According to ML-DFT (r2SCAN), BaIn₂Ge₆As₂ [R3̄m, No. 166] has a bulk modulus of 57 GPa.
According to ML-DFT (r2SCAN), Cu₂TcO₆ [P6₃/mcm, No. 193] has an estimated band gap of 0.0 eV.
At the ML model of the study of a defect (r2SCAN, against HSE06's band edges) level, the point defect Cᵢ in cadmium(II) telluride [F4̄3m, No. 216] (remark: further charges may be stable) shows a defect formation enthalpy at mid-gap EF under the growth conditions most favourable to the defect of 5.4 eV.
According to ML-DFT (r2SCAN), Ca₄Ge₁₁O₂₆ [P1, No. 1] (remark: without LO-TO splitting) has a highest Γ-point phonon frequency of 898 1/cm.